Surrogate-model predictions

surrogate r2SCAN+rVV10 gives R-3m Sb(0001) on C2221 Y3TaO7(110) (remark: this method failed a lab check: work of separation) a work of separation W<sub>sep</sub> of 0.4 J/m^2.
surrogate r2SCAN+rVV10 gives the fcc Pt(110)/C15 MgCu<sub>2</sub>(110) interface a work of separation W<sub>sep</sub> of 4.65 J/m^2.
surrogate r2SCAN+rVV10 predicts that the tetragonal Sn(101)/monoclinic Ta<sub>6</sub>S(10-1) interface has a work of separation W<sub>sep</sub> of 2.39 J/m^2.
surrogate r2SCAN+rVV10 gives the orthorhombic Cu<sub>3</sub>Sn(100)/orthorhombic LaRh(111) interface a work of separation W<sub>sep</sub> of 2.04 J/m^2.
surrogate r2SCAN+rVV10 gives the trigonal PtSe<sub>2</sub>(0001)/cubic SrPd<sub>2</sub>(111) interface a work of separation W<sub>sep</sub> of 1.4 J/m^2.
surrogate r2SCAN+rVV10 gives the rock-salt NdN(100)/trigonal Tm<sub>2</sub>O<sub>2</sub>S(01-11) interface a work of separation W<sub>sep</sub> of 1.56 J/m^2.
surrogate r2SCAN+rVV10 predicts that the orthorhombic W<sub>2</sub>C(010)/tetragonal CoPt(100) interface has a work of separation W<sub>sep</sub> of 4.75 J/m^2.
surrogate r2SCAN+rVV10 gives the tetragonal CsN<sub>3</sub>(110)/rhombohedral CaGa<sub>2</sub>As<sub>2</sub>(10-14) interface a work of separation W<sub>sep</sub> of 0.2 J/m^2.
surrogate r2SCAN+rVV10 gives Fe(110) on GaN(11−20) (wurtzite structure) (remark: this method failed its lab check) a work of separation W<sub>sep</sub> of 2.65 J/m^2.
surrogate r2SCAN+rVV10 predicts that a CuPd(110) coating on B-terminated ReB<sub>2</sub>(0001) (rhenium diboride type) (remark: this method has passed no lab check, and failed one on pairs that react) has a work of separation W<sub>sep</sub> of 2.99 J/m^2.
surrogate r2SCAN+rVV10 gives the pyrite-type PdSb<sub>2</sub>(100)/A15 Cr<sub>3</sub>Si(100) interface a work of separation W<sub>sep</sub> of 2.6 J/m^2.
surrogate r2SCAN+rVV10 predicts that the hexagonal MnSb(10-10)/tetragonal TaAs(101) interface has a work of separation W<sub>sep</sub> of 2.02 J/m^2.